Machine-learning estimates, not calculations

With ML-predicted HSE06, we obtain for interstitial N and In occupying one Hf site side by side in monoclinic HfO2 (space group P21/c) a binding energy (positive if they attract) (between neutral defects) of 2.53 eV.